Estimates, from a fitted model

ML-estimated Debye θ [K]:
CaMgCd6Si4 293
Rb3CeHO6 235
CsCSAs 127
Sr0.85Ta0.04As12Ir3.96 306
LaSe3 216
HfPd2Sb 194
SrTl3 130
LaZn2As2 292